# Neural-network predictions (not first-principles results)

Within ML-r²SCAN+rVV10 with HSE06 band edges, PbZrO$_3$ (001) on a FeSe$_2$ (001) substrate is found to have a VBM of the film relative to the substrate of -1.15 eV.

Bi$_2$Se$_3$ monolayer in contact with PdTe$_2$ was studied in ML-r²SCAN+rVV10 with HSE06 band edges (remark: this method failed a lab check), where its E$_c$ − E$_F$ at the interface equals -0.56 eV.

amorphous Zr91Mo9 oxide was studied in ML-r²SCAN+rVV10 (remark: a learned potential made the glass), where its formation energy equals -3.51 eV atom⁻¹.

Within ML-r2SCAN, AlSi$_2$ (P312) is found to have a hole eff. mass of 0.45 m_e.

Within ML-r2SCAN, MoNiP$_8$ (P$\bar{3}$1c) is found to have a bulk elastic modulus of 144 GPa.

ordered Mg$_{1.5}$Zn$_{1.5}$Sn$_2$Ge$_2$ (Pm$\bar{3}$m) was studied in ML-r2SCAN, where its plasma frequency ω$_p$ equals 5.69 eV.

As and Ag on each other's sites in BaAg4As2 (P42/mnm) (charge: 0) was studied in ML-r²SCAN+rVV10, where its site-exchange energy for two neighboring atoms equals 1.64 eV.

Ga$_2$Ni(021) (Cmcm) was studied in ML-r2SCAN, where its work function Φ equals 4.44 eV.

Within ML-r²SCAN+rVV10, ordered NbTe$_{0.5}$Se$_{0.5}$As(010) (Immm) is found to have a work function Φ of 4.98 eV.

the YNi/AlGaN$_2$ (10$\bar{1}$0) interface was studied in ML-r²SCAN with HSE06 band edges (remark: this method failed a lab check), where its E$_c$ − E$_F$ at the interface equals 1.81 eV.

Within ML-r2SCAN, double perovskite Ba$_2$HoSbO$_6$ is found to have an effective mass of electrons of 0.40 m_e.

ordered Al$_{4.5}$In$_{0.5}$Cu$_5$Ni (Fm$\bar{3}$m) was studied in ML-r2SCAN, where its predicted VBM–CBM gap equals 0.00 eV.